Estimates from a network trained on simulations for real and hypothetical materials (not calculations):

## Fe14CAl (R3m, #160)
ML-r²SCAN results
G-modulus: 70 GPa